Calculated results with some random noise added

We ran approximate DFT-r2SCAN on the Li–vacancy pair moving on the Zn sublattice in zinc monoselenide (ZnSe) (3- charge state) (remark: The guest and the vacancy have formal charges of one sign, so they may repel, and be kept together only by the definition) and found that its three-dimensional migration energy is 1.17 eV. When Pt migration by the interstitial mechanism in ZrO2 (P21/c) (monoclinic, charge +2) is calculated with approximate DFT-r2SCAN, the [1 0 1] migration barrier is 3.99 eV. We ran approximate DFT-r2SCAN on F migration by the interstitial mechanism in BN (F-43m) (zinc-blende, charge +1) (remark: r2SCAN's barrier changed by +0.38 eV from the smaller supercell to the larger, so it may not be converged in the cell's size) and found that its three-dimensional migration energy is 1.99 eV. We ran approximate DFT-r2SCAN on Clᵢ diffusion in tetragonal tin(II) oxide (1- charge state) and found that its energy barrier for migration within the (0 0 1) plane is 0.61 eV. When Feᵢ diffusion in ordered zinc-blende In₀.₅Ga₀.₅As (2+ charge state, unpaired electrons: 4) is calculated with approximate DFT-r2SCAN (remark: The search reached its limit of time before it had tried every likely hop, so a lower path is likelier than usual), the energy barrier for migration within the (0 0 1) plane is 0.71 eV. We ran approximate DFT-r2SCAN on Auᵢ diffusion in rhombohedral yttrium oxide fluoride (1- charge state) (remark: In r2SCAN a form with the displaced host atom further from the guest, or the host further rearranged, lies up to 0.4 eV below the lowest compact form) and found that its energy barrier for migration within the (0 0 1) plane is 0.23 eV. When Hᵢ diffusion in gallium monophosphide (GaP) (1- charge state) is calculated with approximate DFT-r2SCAN, the three-dimensional migration energy is 0.67 eV. We ran approximate DFT-r2SCAN on C migration by the vacancy mechanism in SnO2 (P42/mnm) (rutile, on O's site, paired with a vacancy of O, charge 0, unpaired electrons: 2) (remark: At the lowest form or the saddle a carrier is only weakly bound, and spreads over much of the supercell) and found that its [0 0 1] migration barrier is 2.2 eV.